Estimates for ideal, clean interfaces

formula  functional  remark  work of separation [J/m²]
tetragonal CoPt(101) covered by cubic LaTe(100)  ML-r2SCAN+rVV10  -  2.35
Immm RbO(011) on I-42d AgAlSe2(103)  ML-r2SCAN+rVV10  -  0.4
hexagonal FeSn(0001) covered by cubic ErMg(100)  ML-r2SCAN+rVV10  -  2.93
Ce(111) on BN(110) (zinc blende structure)  ML-r2SCAN+rVV10  this method failed its lab check  1.96
Fm-3m RbH(110) on Pnma YCuS2(100)  ML-r2SCAN+rVV10  -  0.63
cubic ScPt3(100) covered by cubic MgPd(111)  ML-r2SCAN+rVV10  -  3.4
rhombohedral MgPdF6(0001) covered by rhombohedral Ba3P2O8(0001)  ML-r2SCAN+rVV10  -  0.79
cubic Si(111) covered by cubic AlP(111)A  ML-r2SCAN+rVV10  -  1.86
Pnma Pt2Ge3(100) on P6/mmm SrPd5(0001)  ML-r2SCAN+rVV10  -  3.37
cubic Sr3SnO(100) covered by orthorhombic TaB(010)  ML-r2SCAN+rVV10  -  2.2
monoclinic SrBiO3(10-1) covered by orthorhombic Pt2Ge3(100)  ML-r2SCAN+rVV10  this method failed a lab check: work of separation  2.17
Fddd TiGe2(111) on I4/mmm Gd2BiO2(101)  ML-r2SCAN+rVV10  -  1.19
cubic CsAu(110) covered by cubic Ta(110)  ML-r2SCAN+rVV10  this method failed a lab check: work of separation  1.62
Cd(0001) bonded to NbC(110)  ML-r2SCAN+rVV10  this method has passed no lab check, and failed one on pairs that react  2.12
cubic BaSnO3(110) covered by cubic Ca2Ta2O7(110)  ML-r2SCAN+rVV10  -  1.2
cubic Ge(100) covered by rhombohedral PdCoO2(01-15)  ML-r2SCAN+rVV10  this method failed a lab check: work of separation  2.49